Estimates for ideal, clean interfaces

ML-r²SCAN+rVV10 run on Rh(001) on rhombohedral trifluoride-structured AlF3(01−12) (remark: this method failed a lab check: a work of adhesion's change between two substrates) finished: work of separation = 0.45 J/m^2
ML-r²SCAN+rVV10 run on YPd3(100) (Pm-3m)/La2O2Se(01-11) (P-3m1) interface (remark: this method failed a lab check: work of separation) finished: work of separation = 1.45 J/m^2
ML-r²SCAN+rVV10 run on NdGa2(0001) (P6/mmm)/ScAl3N4(010) (Cm) [wurtzite (11-20)] interface (remark: this method failed a lab check: work of separation) finished: work of separation = 1.9 J/m^2
ML-r²SCAN+rVV10 run on Sr2Si(001) (Pnma)/MnTiO3(01-12) (R-3) interface finished: work of separation = 1.3 J/m^2
ML-r²SCAN+rVV10 run on Co2FeGa(100) (Fm-3m)/Pd(111) (Fm-3m) interface finished: work of separation = 4.64 J/m^2
ML-r²SCAN+rVV10 run on Sn(100) (I41/amd)/VN(100) (Fm-3m) interface finished: work of separation = 0.98 J/m^2
ML-r²SCAN+rVV10 run on CoGe2(110) (Cmce)/CuInSe2(110) (I-42d) interface (remark: this method failed a lab check: work of separation) finished: work of separation = 1.35 J/m^2
ML-r²SCAN+rVV10 run on YPt3(100) (Pm-3m)/ZrTe3(001) (P21/m) interface finished: work of separation = 1.67 J/m^2
ML-r²SCAN+rVV10 run on LaPt2(111) (Fd-3m)/TiSe2(0001) (P-3m1) interface finished: work of separation = 1.7 J/m^2
ML-r²SCAN+rVV10 run on I41md NbAs(101) on Im-3m Li(110) finished: work of separation = 2.37 J/m^2
ML-r²SCAN+rVV10 run on HfB2(10-11) (P6/mmm)/IrO2(100) (P42/mnm) interface finished: work of separation = 4.3 J/m^2
ML-r²SCAN+rVV10 run on Bi(0001) on MoN(10−11) (δ-MoN structure) (remark: this method has passed no lab check, and failed one on pairs that react) finished: work of separation = 1.39 J/m^2
ML-r²SCAN+rVV10 run on LuRh2(100) (Fd-3m)/Cu6Sn5(001) (C2/c) interface finished: work of separation = 3.35 J/m^2
ML-r²SCAN+rVV10 run on Ce(111) on molybdenum disilicide-structured MoSi2(110) (remark: this method has passed no lab check, and failed one on pairs that react) finished: work of separation = 2.93 J/m^2
ML-r²SCAN+rVV10 run on NiSi2(111) (Fm-3m)/Ag3AsS4(010) (Pmn21) interface (remark: this method failed a lab check: work of separation) finished: work of separation = 1.44 J/m^2
ML-r²SCAN+rVV10 run on HfSe3(10-1) (P21/m)/HfO2(001) (P42/nmc) interface finished: work of separation = 0.82 J/m^2
ML-r²SCAN+rVV10 run on Ni5Ge3(100) (C2)/Co(0001) (P63/mmc) interface finished: work of separation = 3.67 J/m^2
ML-r²SCAN+rVV10 run on Cd(0001) on NiSi(011) (MnP structure) (remark: this method has passed no lab check, and failed one on pairs that react) finished: work of separation = 1.59 J/m^2
ML-r²SCAN+rVV10 run on ZrNi3(10-10) (P63/mmc)/MgB2(10-11) (P6/mmm) interface finished: work of separation = 3.78 J/m^2
ML-r²SCAN+rVV10 run on P63/mcm Ti5Si3(10-10) on Cmcm CaTi2O4(001) finished: work of separation = 2.77 J/m^2
ML-r²SCAN+rVV10 run on Cu(100) (Fm-3m)/InP(100) (F-43m) interface (remark: this method failed a lab check: work of separation) finished: work of separation = 2.58 J/m^2
ML-r²SCAN+rVV10 run on Hf(10-10) (P63/mmc)/YSi2(103) (I41/amd) interface finished: work of separation = 3.17 J/m^2
ML-r²SCAN+rVV10 run on Fd-3m ZrW2(100) on C2/m Ni3Sn4(100) finished: work of separation = 4.37 J/m^2
ML-r²SCAN+rVV10 run on LaAlO3(11-20) (R-3c)/Xe(110) (Fm-3m) interface finished: work of separation = 0.24 J/m^2